NiAl(110) on RuB2(110) (ruthenium diboride structure) by ML-r2SCAN+rVV10 (remark: this method failed a lab check) → work of separation 3.49 J/m²
RhAlO3 (space group C2/m) by ML-DFT (r2SCAN) → electron effective mass 1.28 electron masses
PtNi3 (space group P63/mmc) by ML-DFT (r2SCAN) → plasma frequency 5.70 eV
C16H12Ag2N8 (space group P-1), (C_N + N_C) defect complex, charge: 0 by ML-r2SCAN+rVV10 → energy to exchange two nearby atoms 1.04 eV